{"formula": "amorphous Te40Al34Hf26 oxynitride with 17% N", "xc": "ML-r2SCAN", "remark": "a learned potential made the glass", "static dielectric constant ε0": 15.5}
{"formula": "monoclinic C₈H₁₇B₁₀CrO", "sg": "P2₁, monoclinic", "xc": "ML-r2SCAN+rVV10", "hole effective mass [m_0]": 19.3}
{"formula": "tetragonal Dy₄SnTe₃", "sg": "I4/mmm, tetragonal", "case": "Sn and Te on each other's sites, charge: 0", "xc": "ML-r2SCAN", "total energy change on exchanging the positions of two nearby atoms [eV]": 0.25}
{"formula": "amorphous Na₀.₇₄Ti₀.₂₆O₀.₈₉", "xc": "ML-r2SCAN+rVV10", "remark": "a learned potential made the glass", "density ρ [g cm⁻³]": 3.01}
{"formula": "orthorhombic Ni₂CrS₄", "sg": "Imma, orthorhombic", "xc": "ML-HSE06", "predicted energy gap [eV]": 0.00}
{"formula": "Cs4SnF3", "sg": "I-43m", "case": "(310) surface", "xc": "ML-r2SCAN", "surface energy γ [J/m2]": 0.18}
{"formula": "amorphous Ge₀.₂₃As₀.₀₈Se₀.₆₉", "xc": "ML-r2SCAN", "remark": "a learned potential made the glass", "static dielectric constant ε0": 8.2}
{"formula": "Pd(111)/1L PbI₂ contact", "xc": "ML-r2SCAN+rVV10", "ideal work of separation (unrelaxed) [J/m2]": 1.11}